Output of a DFT surrogate for known or invented materials (not first-principles results).

ML-r²SCAN predicts that Lu4TaGaSi28C7 (space group P-3m1) has a DOS at the Fermi level of 0.135 per eV per atom.
ML-r²SCAN gives Mn4SnSe8 (space group P321) a DOS at the Fermi level of 0.350 per eV per atom.